Output of a DFT surrogate for known or invented materials

Ag3BiTe3 [R-3] by ML-r²SCAN shifted to the HSE06 gap + spin-orbit coupling -> lowest photon energy with direct absorption coefficient α_dir ≥ 10 μm⁻¹ 1.04 eV
PtV4Zn2Au [P4/mmm] by ML-r²SCAN -> ωp,max 3.45 eV